Surrogate-model predictions for real and hypothetical materials (not simulated directly).

NdGaGe2O7 [P2_1/c, no. 14], gallium-site lithium, under the most favorable growth conditions for the defect / ML-r2SCAN with HSE06 band edges (remark: further charges may be stable) / formation energy with Fermi level in mid gap 2.28 eV
B2AsP [P-4m2, no. 115], hydrogen interstitial defect / an ML model of the study of a defect (r2SCAN, against HSE06's band edges) (remark: further charges may be stable) / defect's formation energy in mid-gap, under the growth that favours it 3.15 eV
BeZnGa4S8 [Pna2_1, no. 33], sulfur interstitial, under the most favorable growth conditions for the defect / ML-r2SCAN+rVV10 with HSE06 band edges (remark: further charges may be stable) / formation energy with Fermi level in mid gap 1.97 eV
MgBeSn2Sb4 [I-4, no. 82], tin-site niobium / an ML model of the study of a defect (r2SCAN+rVV10, against HSE06's band edges) (remark: further charges may be stable) / defect's formation energy in mid-gap, under the growth that favours it 2.40 eV
AgKFe2S6 [P-1, no. 2], potassium vacancy, under the most favorable growth conditions for the defect / ML-r2SCAN+rVV10 with HSE06 band edges (remark: further charges may be stable) / formation energy with Fermi level in mid gap 0.46 eV
Nb2MoO8 [P1], N on O's site, in the growth that favours it most / ML-r2SCAN with HSE06 band edges (remark: further charges may be stable) / formation energy with Fermi level in mid gap 3.95 eV
chromium disilicide (CrSi2) [P6_222, no. 180], silicon-site bismuth, under the most favorable growth conditions for the defect / ML-r2SCAN with HSE06 band edges (remark: further charges may be stable) / formation energy with Fermi level in mid gap 4.23 eV
Al2MoO5 [P6_3/mmc, no. 194], oxygen vacancy, under the most favorable growth conditions for the defect / ML-r2SCAN with HSE06 band edges (remark: further charges may be stable) / formation energy with Fermi level in mid gap 2.07 eV
Lu2TeS2 [R-3m, no. 166], sulfur-site chlorine, under the most favorable growth conditions for the defect / ML-r2SCAN+rVV10 with HSE06 band edges (remark: further charges may be stable) / formation energy with Fermi level in mid gap -0.02 eV
DyBi2O4I [P4/mmm, no. 123], oxygen-site fluorine, under the most favorable growth conditions for the defect / ML-r2SCAN with HSE06 band edges (remark: further charges may be stable) / formation energy with Fermi level in mid gap -0.26 eV
Sn2OP2 [C2/m], As on Sn's site / an ML model of the study of a defect (r2SCAN, against HSE06's band edges) (remark: further charges may be stable) / defect's formation energy in mid-gap, under the growth that favours it 0.78 eV
SrGa2Sn2O8 [P21/c], Fe on Sn's site, in the growth that favours it most / ML-r2SCAN with HSE06 band edges (remark: further charges may be stable) / formation energy with Fermi level in mid gap 1.20 eV
Sr2Al6O11 [Pnnm, no. 58], thallium interstitial defect, under the most favorable growth conditions for the defect / ML-r2SCAN with HSE06 band edges (remark: further charges may be stable) / formation energy with Fermi level in mid gap 2.77 eV
Ba2BiNbO6 [C2/m, no. 12], barium vacancy, under the most favorable growth conditions for the defect / ML-r2SCAN with HSE06 band edges (remark: further charges may be stable) / formation energy with Fermi level in mid gap -0.52 eV
ordered Mg0.75Zn0.25Se [P-43m, no. 215], selenium-on-magnesium antisite defect, under the most favorable growth conditions for the defect / ML-r2SCAN+rVV10 with HSE06 band edges (remark: further charges may be stable) / formation energy with Fermi level in mid gap 1.69 eV
Zn3Te2Se [Cc], As on Se's site, in the growth that favours it most / ML-r2SCAN+rVV10 with HSE06 band edges (remark: further charges may be stable) / formation energy with Fermi level in mid gap -0.05 eV
Li4CoFe3O8 [Pmma, no. 51], oxygen vacancy, under the most favorable growth conditions for the defect / ML-r2SCAN with HSE06 band edges (remark: further charges may be stable) / formation energy with Fermi level in mid gap 1.52 eV
SrAl2O4 [P21], Er on Al's site, in the growth that favours it most / ML-r2SCAN with HSE06 band edges (remark: further charges may be stable) / formation energy with Fermi level in mid gap 1.59 eV
SrGeN2 [P2_1/c, no. 14], strontium interstitial, under the most favorable growth conditions for the defect / ML-r2SCAN with HSE06 band edges (remark: further charges may be stable) / formation energy with Fermi level in mid gap 3.77 eV
magnesium metastannate (MgSnO3) [Pnma, no. 62], magnesium-on-tin antisite defect, under the most favorable growth conditions for the defect / ML-r2SCAN with HSE06 band edges (remark: further charges may be stable) / formation energy with Fermi level in mid gap 2.21 eV
indium orthoniobate (InNbO4) [P2/c, no. 13], oxygen-site bromine, under the most favorable growth conditions for the defect / ML-r2SCAN with HSE06 band edges (remark: further charges may be stable) / formation energy with Fermi level in mid gap 1.45 eV
ordered Ba0.6Sr0.4Na2SnSeS3 [P1, no. 1], selenium-site fluorine, under the most favorable growth conditions for the defect / ML-r2SCAN+rVV10 with HSE06 band edges (remark: further charges may be stable) / formation energy with Fermi level in mid gap 1.31 eV
Zn2AlCr3Se8 [R-3m], Li on Zn's site / an ML model of the study of a defect (r2SCAN+rVV10, against HSE06's band edges) (remark: further charges may be stable) / defect's formation energy in mid-gap, under the growth that favours it -0.03 eV
Cu2AlBS4 [I-4, no. 82], boron-site silicon, under the most favorable growth conditions for the defect / ML-r2SCAN with HSE06 band edges (remark: further charges may be stable) / formation energy with Fermi level in mid gap 1.26 eV
MgTa2O6 [P42/mnm], interstitial Ta, in the growth that favours it most / ML-r2SCAN with HSE06 band edges (remark: further charges may be stable) / formation energy with Fermi level in mid gap -2.50 eV
Bi2Ge2O7 [I-42d, no. 122], germanium-site gallium / an ML model of the study of a defect (r2SCAN, against HSE06's band edges) (remark: further charges may be stable) / defect's formation energy in mid-gap, under the growth that favours it -0.18 eV
ordered Ga0.5Al0.5P [I-42d, no. 122], phosphorus-on-aluminum antisite defect, under the most favorable growth conditions for the defect / ML-r2SCAN with HSE06 band edges (remark: further charges may be stable) / formation energy with Fermi level in mid gap 1.70 eV
zinc diazide (Zn(N3)2) [P2_1/c, no. 14], zinc-site chromium / an ML model of the study of a defect (r2SCAN, against HSE06's band edges) (remark: further charges may be stable) / defect's formation energy in mid-gap, under the growth that favours it 1.79 eV
Cu2SiSe3 [Cmc2_1, no. 36], silicon-site gallium / an ML model of the study of a defect (r2SCAN+rVV10, against HSE06's band edges) (remark: further charges may be stable) / defect's formation energy in mid-gap, under the growth that favours it -0.01 eV
Mg2ThS4 [Imma, no. 74], sulfur-site fluorine, under the most favorable growth conditions for the defect / ML-r2SCAN+rVV10 with HSE06 band edges (remark: further charges may be stable) / formation energy with Fermi level in mid gap 0.15 eV
BaSr4Au2O8 [I4/mmm, no. 139], strontium-site lanthanum, under the most favorable growth conditions for the defect / ML-r2SCAN with HSE06 band edges (remark: further charges may be stable) / formation energy with Fermi level in mid gap 0.50 eV
AuAlSe2 [Ibam], Al vacancy, in the growth that favours it most / ML-r2SCAN+rVV10 with HSE06 band edges (remark: further charges may be stable) / formation energy with Fermi level in mid gap 1.81 eV